Machine-learning estimates, not calculations

Au(110) [Fm-3m] on a Ba4As2O(001) [I4/mmm] substrate by estimated r²SCAN+rVV10 (remark: this method failed a lab check: work of separation) -> interfacial work of separation 1.75 J/m2
ScNi2(100) [Fd-3m] on a RuSb2(101) [Pnnm] substrate by estimated r²SCAN+rVV10 (remark: this method failed a lab check: work of separation) -> interfacial work of separation 3.2 J/m2
Bi3Se4(0001) [R-3m] on a CuAu3(111) [Pm-3m] substrate by estimated r²SCAN+rVV10 -> interfacial work of separation 0.74 J/m2
Ti2GaN(10-10) [P63/mmc] on a MoSe2(0001) [P63/mmc] substrate by estimated r²SCAN+rVV10 (remark: this method failed a lab check: work of separation) -> interfacial work of separation 0.55 J/m2
P63/mmc Dy(10-10) on P63/mmc NbSe2(0001) by estimated r²SCAN+rVV10 -> interfacial work of separation 2.47 J/m2
NdCd(110) [Pm-3m] on a Ti3AlC2(0001) [P63/mmc] substrate by estimated r²SCAN+rVV10 -> interfacial work of separation 2.89 J/m2
TaC(100) [Fm-3m] on a FePt(101) [P4/mmm] substrate by estimated r²SCAN+rVV10 -> interfacial work of separation 2.59 J/m2
CuS(0001) [P63/mmc] on a Ta2C(10-10) [P-3m1] substrate by estimated r²SCAN+rVV10 -> interfacial work of separation 4.89 J/m2
TcP3(100) [Pnma] on a SrCaGe(100) [Pnma] substrate by estimated r²SCAN+rVV10 -> interfacial work of separation 1.32 J/m2
Au(100) [Fm-3m] on a GeSe(100) [Pnma] substrate by estimated r²SCAN+rVV10 (remark: this method failed a lab check: work of separation) -> interfacial work of separation 1.14 J/m2
Li(100) [Im-3m] on a RbBr(100) [Fm-3m] substrate by estimated r²SCAN+rVV10 (remark: this method failed a lab check: work of separation) -> interfacial work of separation 0.24 J/m2
LiGaO2(100)–CuZn(110) interface by estimated r²SCAN+rVV10 (remark: this method failed a lab check: a work of adhesion's change between two substrates) -> interfacial work of separation 1.59 J/m2
Rh(100) [Fm-3m] on a CsBr(100) [Pm-3m] substrate by estimated r²SCAN+rVV10 (remark: this method failed a lab check: work of separation) -> interfacial work of separation 0.76 J/m2
NaCl(110)–Pt3Sn(111) interface by estimated r²SCAN+rVV10 (remark: this method failed a lab check: a work of adhesion's change between two substrates) -> interfacial work of separation 0.5 J/m2
AuZn(111) [Pm-3m] on a NaF(100) [Fm-3m] substrate by estimated r²SCAN+rVV10 (remark: this method failed a lab check: work of separation) -> interfacial work of separation 0.51 J/m2
rock salt-type TaN(110)–Pt3Sn(111) interface by estimated r²SCAN+rVV10 (remark: this method has passed no lab check, and failed one on pairs that react) -> interfacial work of separation 3.58 J/m2